At the ML-DFT (LDA) level, the (0001) surface of ZrFe6Ge4 (space group R-3m) shows a surface energy of 1.75 J/m2.
At the ML-DFT-r2SCAN level, Re/Cd2SeTe (001) shows an interface energy of 1.49 J/m².
According to ML-r²SCAN+rVV10, AgCl4NaPb (space group Imma) has a mean electron mass of 0.78 m_e.
At the ML-r²SCAN+rVV10 level, ordered Sr0.875Ca0.125Cu2AsP (space group Cc) shows a bulk modulus of 84 GPa.